Machine-learning estimates, not calculations

Formula, Space group, Case, Functional, Result
ferroelectric orthorhombic HfO2, -, Ni-Zr pair (Ni(i)–Zr(Hf)), surrogate HSE06, binding energy Eb (energy cost of separating the pair) for neutral pair from neutral constituents 0.12 eV
alpha-Al2O3, R-3c, Cl on O's site next to P on O's site, surrogate HSE06, binding energy Eb (energy cost of separating the pair) for neutral pair from neutral constituents 5.24 eV
Si-I, -, Te-Na pair (TeSi–NaSi), surrogate HSE06, binding energy Eb (energy cost of separating the pair) for neutral pair from neutral constituents 2.21 eV
4H-SiC, P63mc, Cl on C's site next to Te on C's site, ML-estimated HSE06, binding energy Eb (energy cost of separating the pair) for (Cl(C)-Te(C))^× from Cl(C)^× + Te(C)^× 0.48 eV
β-Si3N4, -, Mg-C pair (MgSi–CN), ML-HSE06, binding energy Eb (energy cost of separating the pair) for (C(N)-Mg(Si))^• from C(N)^• + Mg(Si)^× 1.97 eV
α-GaN, -, pair made of interstitial vanadium and Sc incorporated on the Ga sublattice, surrogate HSE06, binding energy Eb (energy cost of separating the pair) for (Sc(Ga)-vanadium(i))^••• from Sc(Ga)^× + vanadium(i)^••• 0.28 eV